A fitted model's guesses for real and hypothetical materials (not calculations):

ML-r2SCAN+rVV10 run on BeGaAsTe (I212121) finished: hole mass = 0.4 m_e
ML-hybrid DFT (HSE06) run on GeSiSe4 (I-4), (110) surface, from the bulk band edges finished: ionization potential = 6.6 eV
ML-r2SCAN+rVV10 run on K₃CaY₃Te₇ (potassium calcium yttrium telluride) (R3m) finished: hole mass = 0.6 m_e
ML-DFT (r2SCAN) run on Zr₃NbGa₂C₂ (zirconium niobium gallium carbide) (P3m1) finished: energy of formation = -0.8 eV per atom
ML-r2SCAN with hybrid band edges run on Ge channel with an a-Al₀.₅Sn₀.₅O₁.₅N₀.₁₇ dielectric (remark: a learned potential made the glass; this method failed a lab check) finished: electron barrier = 0.4 eV
ML-r2SCAN with HSE06 band edges run on C₆H₉Br₂IN₂ (P-1), N on the I site (N_I) (remark: further charges may be stable) finished: transition level above valence band (0/-1) = 1.5 eV
ML-r2SCAN+D3 run on As₁₃S₆₀Si₇Te₂₀ glass (remark: a learned potential made the glass) finished: formation energy = -0.1 eV/atom
ML-r2SCAN+rVV10 with HSE06 band edges run on hexagonal InN (10-10) on orthorhombic AlGaN₂ (100) [wurtzite (11-20)] finished: valence offset (film less substrate) = 0.9 eV
ML-DFT (r2SCAN) run on Ra3Si6O9As4 (P3) finished: shear modulus = 31 GPa
ML-DFT (r2SCAN) run on BaMg₃SiBiF₁₇ (P1) (remark: without LO-TO splitting) finished: top optical phonon = 730 cm⁻¹
ML-r2SCAN+rVV10 run on C₁₈H₁₂AuS₁₂ (P-1) finished: plasma frequency = 0.8 eV
ML-hybrid DFT (HSE06) run on LiIn₂SbS₂ (Pc) finished: estimated band gap = 1.5 eV
ML-r2SCAN+rVV10 run on cubic SrTe (100) grown on cubic InP (100) (remark: this method failed a lab check) finished: work of separation = 0.7 J/m²
ML-r2SCAN+rVV10 run on Ti3Ni9H16C10S4O2 (P-1) finished: hole mass = 5 m_e
ML-r2SCAN+rVV10 run on single-layer α-In₂Se₃ (tetrahedral In down) contacted by Sc (0001) finished: unrelaxed work of separation = 6.2 J/m²
ML-r2SCAN+U+rVV10 run on CsVB₂O₆ (R3) finished: shear modulus = 22 GPa